Q: What does ML-r²SCAN+U give for Cu3(VO4)2 in Cmce?
A: The spacing of the two lowest conduction bands in the spin channel of the CBM is 0.01 eV.

Task: estimate the ML-r²SCAN+U result for Rb3VO4 in P21.
Answer: spacing of the two lowest conduction bands in the spin channel of the CBM 0.02 eV

Q: What does ML-r²SCAN+U+rVV10 give for Al2MnBr2Cl6 in C2/m?
A: The spacing of the two lowest conduction bands in the spin channel of the CBM is 0.04 eV.

Task: estimate the ML-r²SCAN+U result for Mn3CaSr2F17 in C2/m.
Answer: spacing of the two lowest conduction bands in the spin channel of the CBM 0.03 eV

Q: What does ML-DFT-r2SCAN give for Co4Ce3LaBr3Cl9 in Cmcm?
A: The spacing of the two lowest conduction bands in the spin channel of the CBM is 0.01 eV.

Q: What does ML-r²SCAN+U give for MgMnMo2O8 in C2/m?
A: The spacing of the two lowest conduction bands in the spin channel of the CBM is 0.02 eV.

Task: estimate the ML-r²SCAN+rVV10 result for C8H12CuSe6O4 in P-1.
Answer: spacing of the two lowest conduction bands in the spin channel of the CBM 0.62 eV

Task: estimate the ML-r²SCAN+U result for MnAs4O12 in P21.
Answer: spacing of the two lowest conduction bands in the spin channel of the CBM 0.01 eV

Q: What does ML-r²SCAN+U give for Ni3Cr2WAs6O24 in P1?
A: The spacing of the two lowest conduction bands in the spin channel of the CBM is 0.15 eV.

Q: What does ML-DFT-r2SCAN give for Ca2NpO5 in C2/c?
A: The spacing of the two lowest conduction bands in the spin channel of the CBM is 0.01 eV.

Q: What does ML-r²SCAN+U give for Fe7Mn3SeO4F19 in P-1?
A: The spacing of the two lowest conduction bands in the spin channel of the CBM is 0.05 eV.

Q: What does ML-r²SCAN+U give for U3Na3Ba2O12 in P-1?
A: The spacing of the two lowest conduction bands in the spin channel of the CBM is 0.02 eV.

Task: estimate the ML-r²SCAN+U result for ScEu3O6 in Cmc21.
Answer: spacing of the two lowest conduction bands in the spin channel of the CBM 0.00 eV

Task: estimate the ML-r²SCAN+rVV10 result for BiEu2BaNa3Sb2 in Amm2.
Answer: spacing of the two lowest conduction bands in the spin channel of the CBM 0.19 eV

Q: What does ML-r²SCAN+U give for VBaAs2O8 in P21/c?
A: The spacing of the two lowest conduction bands in the spin channel of the CBM is 0.00 eV.

Q: What does ML-r²SCAN+U+rVV10 give for NH4CuCl3 in P1?
A: The spacing of the two lowest conduction bands in the spin channel of the CBM is 0.18 eV.

Task: estimate the ML-r²SCAN+U result for VTe6O13 in R-3.
Answer: spacing of the two lowest conduction bands in the spin channel of the CBM 0.02 eV

Q: What does ML-r²SCAN+rVV10 give for C5H8CuO5 in P21/c?
A: The spacing of the two lowest conduction bands in the spin channel of the CBM is 0.00 eV.

Task: estimate the ML-r²SCAN+rVV10 result for EuRbNa2Cl6 in Fm-3m.
Answer: spacing of the two lowest conduction bands in the spin channel of the CBM 4.21 eV

Q: What does ML-DFT-r2SCAN give for MoY2Ra3O9 in P-3m1?
A: The spacing of the two lowest conduction bands in the spin channel of the CBM is 0.04 eV.

Q: What does ML-r²SCAN+rVV10 give for C9H12ClMnN5O6 in P-1?
A: The spacing of the two lowest conduction bands in the spin channel of the CBM is 0.09 eV.

Task: estimate the ML-r²SCAN+U result for Pd2V7Sr2K4F31 in C2/m.
Answer: spacing of the two lowest conduction bands in the spin channel of the CBM 0.03 eV

Task: estimate the ML-DFT-r2SCAN result for CdCo3Te4 in P-43m.
Answer: spacing of the two lowest conduction bands in the spin channel of the CBM 0.07 eV

Q: What does ML-r²SCAN+U give for Cu6VZrO7 in P-1?
A: The spacing of the two lowest conduction bands in the spin channel of the CBM is 0.15 eV.

Q: What does ML-DFT-r2SCAN give for PdReF6 in R-3?
A: The spacing of the two lowest conduction bands in the spin channel of the CBM is 0.15 eV.

Task: estimate the ML-r²SCAN+U result for Ti3Cr7Ac7Ba3O30 in P-4.
Answer: spacing of the two lowest conduction bands in the spin channel of the CBM 0.02 eV

Q: What does ML-r²SCAN+U give for Mo8VSc7Ba16O48 in I4/mmm?
A: The spacing of the two lowest conduction bands in the spin channel of the CBM is 0.10 eV.

Task: estimate the ML-DFT-r2SCAN result for AlSc5Th2PuN10 in P1.
Answer: spacing of the two lowest conduction bands in the spin channel of the CBM 0.14 eV

Task: estimate the ML-r²SCAN+rVV10 result for C10H14MnN8O2 in P-1.
Answer: spacing of the two lowest conduction bands in the spin channel of the CBM 0.09 eV

Task: estimate the ML-DFT-r2SCAN result for Sr2CuNb2O8 in C2/m.
Answer: spacing of the two lowest conduction bands in the spin channel of the CBM 1.65 eV

Task: estimate the ML-r²SCAN+U result for MnBiCa2O6 in Cmc21.
Answer: spacing of the two lowest conduction bands in the spin channel of the CBM 0.01 eV

Q: What does ML-r²SCAN+U give for MnNiMg30O32 in P4/mmm?
A: The spacing of the two lowest conduction bands in the spin channel of the CBM is 0.03 eV.